ZnSnSiO5 (P2_1/c)
functional: ML-r2SCAN+rVV10 and r2SCAN
polaronic binding energy of a conduction electron: 118 meV

Sr4Y6O12S (I-43m)
functional: ML-DFT (r2SCAN)
polaronic binding energy of a conduction electron: 136 meV